Output of a DFT surrogate

Task: estimate the ML-r2SCAN+rVV10 with HSE06 band edges result for an Au-for-Ga substitution (Au<sub>Ga</sub>) in orthorhombic La<sub>2</sub>CuGaSe<sub>5</sub> [Cmc2<sub>1</sub>] (growth conditions most conducive to defect formation) (remark: further charges may be stable).
Answer: formation energy for E<sub>F</sub> in the middle of the band gap 0.83 eV

Task: estimate the ML-r²SCAN result for a (111)-oriented orthorhombic TmCoSn surface [Pnma].
Answer: work function Φ 3.70 eV

Q: What does ML-r2SCAN+rVV10 give for the interface between CuZn(110) and rock salt-type LiF(110) (remark: this method failed a lab check)?
A: The interface separation energy is 0.48 J/m².

Task: estimate the ML-r²SCAN result for a (21-30)-oriented hexagonal NbIn<sub>2</sub> surface [P6<sub>3</sub>/mmc].
Answer: work function Φ 4.15 eV

Task: estimate the ML-r²SCAN result for trigonal RbNa<sub>3</sub>Ti<sub>2</sub>V<sub>4</sub>O<sub>16</sub> [P-3] (remark: without LO-TO splitting).
Answer: highest-frequency Γ mode without LO–TO splitting 1009 cm-1

Task: estimate the ML-r2SCAN+rVV10 result for SmSF(001)/SrH<sub>2</sub>(001) (remark: this method failed a lab check).
Answer: work of separation per unit area 0.74 J/m²

Task: estimate the ML-r2SCAN+rVV10 result for 25.8Al<sub>2</sub>O<sub>3</sub>·42.8BaO·31.4ZrO<sub>2</sub> glass (remark: a learned potential made the glass).
Answer: dens. 4.53 g/cc

Task: estimate the ML-r2SCAN+rVV10 result for a dilute Si solute in C [P63/mmc].
Answer: solution enthalpy referenced to the pure solute element 4.62 eV

Task: estimate the ML-r2SCAN+U result for rhombohedral La<sub>2</sub>NiTiO<sub>6</sub> [R-3].
Answer: formation energy per atom -3.26 eV per atom

Q: What does ML-r2SCAN+rVV10 with HSE06 band edges give for the interface between Cd(0001) and monazite-type LaPO<sub>4</sub>(001)?
A: The n-type barrier height is 2.84 eV.

Q: What does ML-r²SCAN give for CsLaV2O7 [P63/mmc]?
A: The clamped-ion dielectric permittivity ε(∞) is 3.20.

Task: estimate the ML-r²SCAN result for BaAg2SeS [I4cm].
Answer: static dielectric constant ε<sub>0</sub> 18.6

Q: What does ML-r²SCAN give for ruthenium in titanium at 850 K?
A: The free energy of solute segregation to grain boundaries is -0.53 eV.

Task: estimate the ML-r²SCAN result for crystalline RuZn on amorphous HfSiO4 (remark: a learned potential made the glass; this method failed a lab check).
Answer: effective work function (EWF) 4.67 eV

Task: estimate the ML-HSE06 with spin–orbit coupling result for AlAs0.125Sb0.875/Hg0.375Zn0.125Cd0.5Se0.5625Te0.4375 on GaSb(001) (remark: this method failed a lab check).
Answer: conduction band discontinuity ΔE<sub>c</sub> (positive if higher in Hg<sub>0.375</sub>Zn<sub>0.125</sub>Cd<sub>0.5</sub>Se<sub>0.5625</sub>Te<sub>0.4375</sub>) -1.23 eV

Q: What does an ML model of a learned potential give for amorphous Sb19Si21Te42Se18?
A: The dens. is 4.56 g/cc.